Estimated by a model fitted to DFT

We ran ML-estimated r2SCAN on interstitial Au atoms, q = +1 in zinc-blende BAs and found that its migration barrier is 1.08 eV.
When Cu on Si's site next to interstitial C in zinc-blende SiGe (F-43m) (an ordered alloy) is calculated with estimated HSE06, the complex binding energy for total charge -1 is 1.1 eV.
When the complex formed by interstitial vanadium and a Si self-interstitial in diamond cubic Si is calculated with ML-HSE06, the binding energy E_b (positive = bound) for (Si_i-vanadium_i)[+] from Si_i[0] + vanadium_i[+] is 2.25 eV.
When interstitial K next to a Na atom at an interstitial site in hexagonal GaN is calculated with estimated HSE06, the binding energy, neutral complex from neutral partners is -0.31 eV.
When the Fe_Si-Re_Si complex in α-quartz SiO2 is calculated with ML-HSE06, the binding energy (Fermi level at mid-gap) is 1.26 eV.
When a complex of Mn on the Si site and Sn on the Si site in beta-Si3N4 is calculated with estimated HSE06 (remark: shallow levels aren't counted), the ε(0/-1) measured down from the conduction band edge is 3.69 eV.
When interstitial In diffusion in HfO2 (Pca21) (polar orthorhombic, charge +3) is calculated with ML-estimated HSE06, the energy barrier for diffusion (excluding formation) is 2.19 eV.
When a nearest-neighbor pair of a missing C atom and P replacing a Si atom in 3C-SiC (F-43m) is calculated with ML-HSE06, the binding energy (attraction positive) for P_Si(+1) + v_C(+1) → P_Si–v_C(+2) is 0.28 eV.